# Approximate values from a learned model for materials that may not exist (not calculations)

ML-r2SCAN meta-GGA run on Hf2Mg3PoF18 (C2/m) finished: mean electron effective mass = 4 m_e
ML-r2SCAN meta-GGA run on a-SiO2/germanium oxide/a-HfO2 heterostructure (remark: a learned potential made the glass; this method failed a lab check; the HfO2 is largely crystalline) finished: threshold shift = -0.06 V
ML-r²SCAN+rVV10 run on Ag(001) deposited on CaWO4(001) (remark: this method failed a lab check) finished: work of separation = 0.5 J/m²
ML-r²SCAN+rVV10 run on Ba(110) deposited on YF3(001) (remark: this method failed a lab check) finished: work of separation = 0.8 J/m²
ML-r²SCAN+U+rVV10 run on Ni2YSr3O8 (Amm2) finished: formation energy = -2.5 eV/atom
ML-r2SCAN meta-GGA run on GeNbTe6 (Pm) finished: predicted band gap = 0.0 eV
ML-HSE06 hybrid DFT run on InScSr3Sb4 (Cc), Sb_{In} (remark: further charges may be stable) finished: transition level above valence band (+1/0) = 0.5 eV
ML-r2SCAN meta-GGA run on C7H16B9N (Cc), (1 0 0) surface, from the bulk band edges finished: ionization energy = 5.6 eV